Surrogate-model predictions

* cubic SrHg(100)/C15 YRh2(100) interface: surrogate r²SCAN+rVV10 interface separation energy 2.3 J/m2